Ca2ZnMoN4 (space group Pmn21) by ML-r2SCAN meta-GGA -> estimated minimum vertical band gap in the presence of SOC 2.53 eV
I6LiNa2Rb3 (space group C2/m) by ML-r2SCAN+rVV10 -> estimated minimum vertical band gap in the presence of SOC 4.11 eV
CsF6HPt (space group C2) by ML-r2SCAN meta-GGA -> estimated minimum vertical band gap in the presence of SOC 2.71 eV
Li2NaSe2Tl (space group P-3m1) by ML-r2SCAN+rVV10 -> estimated minimum vertical band gap in the presence of SOC 2.04 eV
Cl6Fr2Po (space group Fm-3m) by ML-r2SCAN+rVV10 -> estimated minimum vertical band gap in the presence of SOC 2.76 eV
InLa4LiO8 (space group Cmc21) by ML-GW (G₀W₀@r2SCAN) -> estimated minimum vertical band gap in the presence of SOC 5.16 eV
CaHf2MoO8 (space group Cmmm) by ML-r2SCAN meta-GGA -> estimated minimum vertical band gap in the presence of SOC 2.04 eV
RbLi4NbO5 (space group P-1) by ML-HSE06 hybrid DFT -> estimated minimum vertical band gap in the presence of SOC 5.82 eV
Cs6S6Te (space group R-3) by ML-r2SCAN meta-GGA -> estimated minimum vertical band gap in the presence of SOC 1.58 eV
Cd3HgS4 (space group Pmn21) by ML-r2SCAN meta-GGA -> estimated minimum vertical band gap in the presence of SOC 1.10 eV
O5SrWZn (space group C2/c) by ML-HSE06 hybrid DFT -> estimated minimum vertical band gap in the presence of SOC 4.00 eV
RbAg3O2 (space group C2/m) by ML-r2SCAN+rVV10 -> estimated minimum vertical band gap in the presence of SOC 0.86 eV
BeBr4CsK (space group P21/m) by ML-HSE06 hybrid DFT -> estimated minimum vertical band gap in the presence of SOC 5.75 eV
Na2Mo2O7 (space group P-1) by ML-HSE06 hybrid DFT -> estimated minimum vertical band gap in the presence of SOC 4.74 eV
BiO3Sb (space group P-31c) by ML-r2SCAN+rVV10 -> estimated minimum vertical band gap in the presence of SOC 2.57 eV
As7Fr2Mo2O42P7Zr7 (space group P2) by ML-HSE06 hybrid DFT -> estimated minimum vertical band gap in the presence of SOC 3.25 eV
BrGeSi (space group P-3m1) by ML-r2SCAN+rVV10 -> estimated minimum vertical band gap in the presence of SOC 0.85 eV
Te3Y2 (space group R32) by ML-r2SCAN+rVV10 -> estimated minimum vertical band gap in the presence of SOC 1.36 eV
C15H9F9Sr (space group P-1) by ML-r2SCAN+rVV10 -> estimated minimum vertical band gap in the presence of SOC 3.57 eV
Ca3Al2Ga4Te12 (space group P-42m) by ML-r2SCAN+rVV10 -> estimated minimum vertical band gap in the presence of SOC 0.89 eV
Ca2Sb2Sr (space group P-3m1) by ML-HSE06 hybrid DFT -> estimated minimum vertical band gap in the presence of SOC 2.17 eV
Ca2KO8Rb3Zr2 (space group Pmc21) by ML-r2SCAN meta-GGA -> estimated minimum vertical band gap in the presence of SOC 3.92 eV
BaNa2S4Sn (space group I-42m) by ML-HSE06 hybrid DFT -> estimated minimum vertical band gap in the presence of SOC 3.60 eV
C2Cl12N3Nb3P (space group P21/c) by ML-r2SCAN+rVV10 -> estimated minimum vertical band gap in the presence of SOC 1.33 eV
As2CsKSn2 (space group P3m1) by ML-r2SCAN+rVV10 -> estimated minimum vertical band gap in the presence of SOC 0.54 eV
N4Na2PTa (space group I-4) by ML-HSE06 hybrid DFT -> estimated minimum vertical band gap in the presence of SOC 4.43 eV
F2I3K12O5U (space group R-3) by ML-r2SCAN+rVV10 -> estimated minimum vertical band gap in the presence of SOC 0.59 eV
GaHfLiPt (space group F-43m) by ML-HSE06 hybrid DFT -> estimated minimum vertical band gap in the presence of SOC 2.43 eV
C38H28N2O8 (space group P-1) by ML-HSE06 hybrid DFT -> estimated minimum vertical band gap in the presence of SOC 3.02 eV
AgSe4SnY (space group Pc) by ML-HSE06 hybrid DFT -> estimated minimum vertical band gap in the presence of SOC 1.44 eV
BaNiS4Sc2 (space group Cmcm) by ML-HSE06 hybrid DFT -> estimated minimum vertical band gap in the presence of SOC 0.79 eV
I3N9O36Pt2Rb4 (space group P-1) by ML-r2SCAN meta-GGA -> estimated minimum vertical band gap in the presence of SOC 2.33 eV